Note: every value here is a machine-learned estimate of the named method's result; none was calculated or measured. Some random noise has been added.

Within ML-estimated r²SCAN, the segregation energy (best interface site versus semiconductor bulk, negative values favour pile-up) for an interstitial Sc atom at the plane of contact between Sc₂O₃ and Si₃Ge(001) (remark: an idealized interface; a learned potential made the glass) comes to -4.1 eV.
This section concerns interstitial Fe at the junction of Pt and Ge(110) (remark: an idealized interface), whose minimum segregation energy (interface minus semiconductor interior, at the most favourable site) in ML-estimated r²SCAN is -2.5 eV.
In the ML-estimated r²SCAN description of substitutional C on the Ge site at the Ni₂Si/Ge(111) interface (remark: an idealized interface), the segregation energy (final minus initial energy as the dopant leaves the semiconductor interior for the best interface site) is -0.1 eV.
According to ML-estimated r²SCAN, the segregation energy (minimum dopant energy over interface sites minus its energy within the semiconductor) for the V₃Ge (relaxed from COD 1538974)/Si(001) interface with a single N atom replacing Si (remark: an idealized interface) equals -3.6 eV.
Here the energy of segregation (dopant at the optimal interface site minus dopant in the semiconductor) for the Ti_i defect placed at the ZrGe₂ (C49)-on-SiGe(001) interface (remark: an idealized interface) is given by ML-estimated r²SCAN as about -2.01 eV.
Here the dopant segregation energy (positive if the dopant prefers the semiconductor interior to every interface site) for a single Bi atom replacing Si at the buried interface of TiAl₂ (relaxed from COD 1528043)-covered Si(001) (remark: an idealized interface) is given by ML-estimated r²SCAN as about -0.1 eV.
Going by ML-estimated r²SCAN, the segregation energy (energy change on moving the dopant from inside the semiconductor to its most stable interface site) for the N interstitial placed at the AuGa-on-Ge(110) interface (remark: an idealized interface) should be about -2.6 eV.
The ML-estimated r²SCAN data give the segregation energy (negative when the best interface site is more stable than a site inside the semiconductor) for the TiCu₂Al/Si(111) interface with interstitial Mn (remark: an idealized interface) as -2.22 eV.
According to ML-estimated r²SCAN, the best-site segregation energy for the Zr/Si(111) interface with N at a site normally held by Si (remark: an idealized interface) equals -2.8 eV.
Using ML-estimated r²SCAN, we find that the dopant segregation energy (best interface site relative to the semiconductor interior, negative if the interface is preferred) for Sn on a host lattice site where TaNi₂Ga meets Ge(001) (remark: an idealized interface) is about 0.3 eV.
For the Mn_i defect in the interfacial region of Er/Si(001) (remark: an idealized interface), the ML-estimated r²SCAN dopant segregation energy (positive if the dopant prefers the semiconductor interior to every interface site) is -1.9 eV.
Turning to ErLaO₃ on Si(001) with substitutional B at the interface (remark: an idealized interface; a learned potential made the glass), the ML-estimated r²SCAN minimum segregation energy (interface minus semiconductor interior, at the most favourable site) amounts to 0.1 eV.
